Estimates for ideal, clean interfaces

Formula; Method; Remark; W_sep [J/m^2]
MoSi2(001) [I4/mmm]/YB2(11-20) [P6/mmm] stack; estimated r2SCAN+rVV10; -; 2.92
NiGe(101) [Pnma]/ScRh3(110) [Pm-3m] stack; estimated r2SCAN+rVV10; -; 3.88
Ti2GaC(0001) [P63/mmc]/CoSi2(110) [Fm-3m] stack; estimated r2SCAN+rVV10; -; 4.86
P-31m SrSb2O6(10-11) on R-3 MgTiO3(01-12); estimated r2SCAN+rVV10; -; 0.98
RbLuSe2(0001) [R-3m]/Li2Se(111) [Fm-3m] stack; estimated r2SCAN+rVV10; -; 0.32
NiAl(110) in contact with SrVO3(110); estimated r2SCAN+rVV10; this method has passed no lab check, and failed one on pairs that react; 1.05
Bi(0001) in contact with VN(110); estimated r2SCAN+rVV10; this method has passed no lab check, and failed one on pairs that react; 1.27
P63/mmc La(0001) on P-3m1 Ta2C(0001); estimated r2SCAN+rVV10; -; 3.03
TiSi(110) [Pnma]/CdP2(110) [Pna21] stack; estimated r2SCAN+rVV10; this method failed a lab check: work of separation; 1.45
SnSb2Te4(0001) [R-3m]/Ag4SiO4(101) [P42/n] stack; estimated r2SCAN+rVV10; -; 0.77
R-3m CuAlO2(01-12) on F-43m GaP(110); estimated r2SCAN+rVV10; -; 0.43
P42/n Zr3Si(100) on I-42d ZnGeP2(100); estimated r2SCAN+rVV10; this method failed a lab check: work of separation; 3.4